ML-r²SCAN+rVV10 with HSE06 band edges predicts that hexagonal SrIn₂P₂ (0001)/trigonal Ag₂BaS₂ (0001), lattice match 2 has a barrier height for holes going from the film to the substrate of 1.24 eV. ML-r²SCAN+rVV10 with HSE06 band edges predicts that cubic SrS (100)/cubic HfO₂ (111), lattice match 2 has a barrier height for holes going from the film to the substrate of 1.96 eV. ML-r²SCAN+rVV10 with HSE06 band edges gives hexagonal CdSe (10-10)/cubic BaSnO₃ (100), lattice match 3 a barrier height for holes going from the film to the substrate of 1.75 eV. ML-r²SCAN+rVV10 with HSE06 band edges predicts that R-3 CaPdF6(11-20) on Fd-3m ZnAl2O4(100) has a barrier height for holes going from the film to the substrate of -1.62 eV. ML-r²SCAN+rVV10 with HSE06 band edges predicts that c-BN (110)/perovskite YScO₃ (110) has a barrier height for holes going from the film to the substrate of 1.16 eV. ML-r²SCAN+rVV10 with HSE06 band edges predicts that orthorhombic BaAu₂P₄ (001)/orthorhombic Y₃TaO₇ (100) has a barrier height for holes going from the film to the substrate of 2.93 eV. ML-r²SCAN+rVV10 with HSE06 band edges predicts that rhombohedral CuRhO₂ (11-20)/cubic InP (110) has a barrier height for holes going from the film to the substrate of -0.15 eV. ML-r²SCAN+rVV10 with HSE06 band edges gives P4/nmm BiOF(001) on P4/nmm BaHBr(001) a barrier height for holes going from the film to the substrate of -1.84 eV. ML-r²SCAN+rVV10 with HSE06 band edges predicts that wolframite InNbO₄ (110)/chalcopyrite CuBS₂ (110) has a barrier height for holes going from the film to the substrate of -2.69 eV. ML-r²SCAN+rVV10 with HSE06 band edges gives orthorhombic TlF₃ (101)/SiC (110) [F-43m] a barrier height for holes going from the film to the substrate of -2.83 eV. ML-r²SCAN+rVV10 with HSE06 band edges gives ferroelectric orthorhombic ZrO₂ (110)/cubic AlAs (110) a barrier height for holes going from the film to the substrate of -3.57 eV. ML-r²SCAN+rVV10 with HSE06 band edges predicts that orthorhombic Si₂N₂O (110)/rhombohedral SrNiF₆ (11-20) has a barrier height for holes going from the film to the substrate of 2.37 eV. ML-r²SCAN+rVV10 with HSE06 band edges predicts that Fm-3m KCl(100) on Imma Ca3GeO(121), fit 3 has a barrier height for holes going from the film to the substrate of -6.14 eV. ML-r²SCAN+rVV10 with HSE06 band edges predicts that Fm-3m AgBr(100) on Pm-3m Ca3BiN(110) has a barrier height for holes going from the film to the substrate of -2.09 eV. ML-r²SCAN+rVV10 with HSE06 band edges gives cubic AgBr (100)/cubic SnF₃ (100) a barrier height for holes going from the film to the substrate of 1.90 eV. ML-r²SCAN+rVV10 with HSE06 band edges gives triclinic In₄Sn₃O₁₂ (001)/cuprite Cu₂O (110) a barrier height for holes going from the film to the substrate of -2.27 eV. ML-r²SCAN+rVV10 with HSE06 band edges gives orthorhombic Ag₃PS₄ (100)/TiO₂ (100) [P4₂/mnm], lattice match 2 a barrier height for holes going from the film to the substrate of 2.08 eV. ML-r²SCAN+rVV10 with HSE06 band edges gives monoclinic TiS₃ (10-1)/tetragonal Si₃Ge (112) [diamond structure (110)] a barrier height for holes going from the film to the substrate of 0.00 eV. ML-r²SCAN+rVV10 with HSE06 band edges gives rhombohedral MnTiO₃ (10-14)/rhombohedral Ba₂NF (01-12) a barrier height for holes going from the film to the substrate of -2.17 eV. ML-r²SCAN+rVV10 with HSE06 band edges predicts that trigonal CaMg₂N₂ (0001)/orthorhombic MgB₄ (101) has a barrier height for holes going from the film to the substrate of -1.80 eV. ML-r²SCAN+rVV10 with HSE06 band edges predicts that tetragonal HgCdTe₂ (100) [zincblende (110)]/monoclinic Al₂O₃ (100) has a barrier height for holes going from the film to the substrate of 2.73 eV. ML-r²SCAN+rVV10 with HSE06 band edges predicts that cubic Ge (100)/α-GaGeTe (0001) has a barrier height for holes going from the film to the substrate of 0.49 eV. ML-r²SCAN+rVV10 with HSE06 band edges predicts that tetragonal ZnF₂ (101)/paraelectric BaAl₂O₄ (0001) has a barrier height for holes going from the film to the substrate of -1.40 eV. ML-r²SCAN+rVV10 with HSE06 band edges predicts that orthorhombic PbZrO₃ (001)/rhombohedral BaSiF₆ (11-20) has a barrier height for holes going from the film to the substrate of 4.23 eV.